Task: estimate the ML-r2SCAN result for the (11-1) surface of Zn3Al2S2Cl4 (C2/m).
Answer: ionization potential 5.92 eV

Task: estimate the ML-r2SCAN result for the (210) surface of Sr2BAs2F (Pnma).
Answer: ionization potential 4.08 eV

Q: What does ML-r2SCAN give for monoclinic AgAlTeS(010) surface (Cc, monoclinic)?
A: The ionization potential is 5.80 eV.

Q: What does ML-r2SCAN give for the (20-25) surface of Li4Y3ScS8 (R-3m)?
A: The ionization potential is 5.51 eV.

Q: What does ML-r2SCAN give for monoclinic Mg2NbGe4O12(201) surface (C2/m, monoclinic)?
A: The ionization potential is 4.76 eV.

Q: What does ML-r2SCAN give for the (100) surface of MgAg2S2 (I41/amd)?
A: The ionization potential is 5.61 eV.

Task: estimate the ML-r2SCAN result for monoclinic Sr9Ba6Al6Re2Tc2O35(010) surface (C2/m, monoclinic).
Answer: ionization potential 3.60 eV

Task: estimate the ML-r2SCAN result for rhombohedral YSbO3(11-20) surface (R3m, rhombohedral).
Answer: ionization potential 5.32 eV